Machine-learning estimates, not calculations

At the surrogate DFT-HSE06 level, Ca incorporated on the Ge sublattice next to F incorporated on the O sublattice (Ca_{Ge}–F_{O}) in alpha-quartz GeO2 (P3_121, No. 152) (remark: shallow levels aren't counted) shows a transition level above valence band (+1/0) of 1.58 eV.

At the ML-DFT-HSE06 level, Mn incorporated on the La sublattice next to Si incorporated on the Al sublattice (Mn_{La}–Si_{Al}) in rhombohedral LaAlO3 (R-3c, No. 167) shows a binding energy (positive if they attract) (between neutral defects) of 3.52 eV.

According to estimated DFT-HSE06, a Ga substitutional next to the Be interstitial (Ga_{Si}–Be_{i}) in diamond cubic Si (remark: shallow levels aren't counted) has a transition level above valence band (+1/-1) of 1.08 eV.

According to ML-estimated DFT-r2SCAN, Re_{i} diffusion in SiO2 (P3_221, No. 154) (α-quartz, +1 charge state) has a migration barrier of 1.25 eV.

According to surrogate DFT-HSE06, Fe incorporated on the Zr sublattice next to N incorporated on the O sublattice (Fe_{Zr}–N_{O}) in baddeleyite (ZrO2) (remark: shallow levels aren't counted) has a transition level below conduction band (+3/+2) of 3.58 eV.

According to ML-DFT-HSE06, Ta incorporated on the Hf sublattice next to Ti incorporated on the Hf sublattice (Ta_{Hf}–Ti_{Hf}) in baddeleyite-type HfO2 has a binding energy (positive if they attract) (Ta_Hf(0) + Ti_Hf(-1) → Ta_Hf–Ti_Hf(-1)) of 0.12 eV.

At the ML-estimated DFT-HSE06 level, Nb incorporated on the In sublattice next to an O interstitial (Nb_{In}–O_{i}) in bixbyite In2O3 shows a binding energy (positive if they attract) (between neutral defects) of 2.58 eV.

According to surrogate DFT-HSE06, As incorporated on the O sublattice next to Ge incorporated on the Ga sublattice (As_{O}–Ge_{Ga}) in β-Ga2O3 (C2/m, No. 12) has a binding energy (positive if they attract) (As_O(+3) + Ge_Ga(+1) → As_O–Ge_Ga(+4)) of -1.16 eV.

At the estimated DFT-HSE06 level, a Ga substitutional next to a N substitutional (Ga_{C}–N_{C}) in diamond (C) shows a binding energy (positive if they attract) (Ga_C(-1) + N_C(+1) → Ga_C–N_C(0)) of 3.02 eV.

According to surrogate DFT-r2SCAN, V_{Ca}-mediated Cu_{Ca} diffusion in CaF2 (Fm-3m, No. 225) (fluorite-type, -3 charge state) has a migration barrier of 1.59 eV.

At the estimated DFT-HSE06 level, Re incorporated on the C sublattice next to the H interstitial (Re_{C}–H_{i}) in 4H-SiC (remark: shallow levels aren't counted) shows a transition level above valence band (+1/0) of 2.12 eV.

According to estimated DFT-HSE06, P on Ge's site next to interstitial Li in diamond-cubic Ge (Fd-3m) has a binding energy (positive if they attract) (P_Ge(+1) + Li_i(+1) + 2 e⁻ → P_Ge–Li_i(0)) of 0.02 eV.

At the ML-predicted DFT-r2SCAN level, Pt_{i} diffusion in BeO (P6_3mc, No. 186) (wurtzite, +2 charge state) shows a migration barrier of 1.65 eV.

According to ML-DFT-HSE06, antisite In on the Zn sublattice next to Nb incorporated on the In sublattice (In_{Zn}–Nb_{In}) in InGaZnO4 (P2/m, No. 10) (alloy with ordered site occupancy) has a binding energy (positive if they attract) (Fermi level at the conduction band's bottom) of -0.53 eV.

According to ML-DFT-HSE06, In incorporated on the B sublattice next to N incorporated on the As sublattice (In_{B}–N_{As}) in cubic BAs has a binding energy (positive if they attract) (In_B(0) + N_As(-1) → In_B–N_As(-1)) of 1.09 eV.

According to estimated DFT-HSE06, Cl on O's site next to Zn on Al's site in θ-Al2O3 (C2/m) has a binding energy (positive if they attract) (Cl_O(+1) + Zn_Al(-1) → Cl_O–Zn_Al(0)) of 1.21 eV.

According to ML-estimated DFT-HSE06, Br incorporated on the O sublattice next to S incorporated on the O sublattice (Br_{O}–S_{O}) in ZrSiO4 (I4_1/amd, No. 141) has a binding energy (positive if they attract) (Br_O(+1) + S_O(+2) → Br_O–S_O(+3)) of 0.05 eV.

According to estimated DFT-HSE06, Sc incorporated on the Si sublattice next to antisite Si on the N sublattice (Sc_{Si}–Si_{N}) in beta-Si3N4 has a binding energy (positive if they attract) (Sc_Si(0) + Si_N(+1) → Sc_Si–Si_N(+1)) of 2.1 eV.

According to ML-predicted DFT-HSE06, C on Ga's site next to Mo on Ga's site in wurtzite GaN (P63mc) (remark: shallow levels aren't counted) has a transition level above valence band (+1/0) of 2.94 eV.

According to ML-predicted DFT-r2SCAN, W_{i} diffusion in AlAs (F-43m, No. 216) (zinc-blende, neutral) has a migration barrier of 1.63 eV.

According to surrogate DFT-HSE06, O_{i} diffusion in GaAs (F-43m, No. 216) (zinc-blende, neutral) has a migration barrier of 2.06 eV.

According to ML-DFT-HSE06, Al incorporated on the Si sublattice next to Te incorporated on the O sublattice (Al_{Si}–Te_{O}) in hafnon (HfSiO4) has a binding energy (positive if they attract) (Al_Si(-1) + Te_O(+2) → Al_Si–Te_O(+1)) of 1.62 eV.

At the ML-predicted DFT-HSE06 level, Lu incorporated on the Sn sublattice next to Sb incorporated on the Sn sublattice (Lu_{Sn}–Sb_{Sn}) in cassiterite (SnO2) (remark: shallow levels aren't counted) shows a transition level below conduction band (+1/0) of 2.48 eV.

According to ML-DFT-HSE06, C incorporated on the O sublattice next to Se incorporated on the O sublattice (C_{O}–Se_{O}) in HfZrO4 (Pc, No. 7) (alloy with ordered site occupancy) has a binding energy (positive if they attract) (C_O(+4) + Se_O(0) → C_O–Se_O(+4)) of 0.87 eV.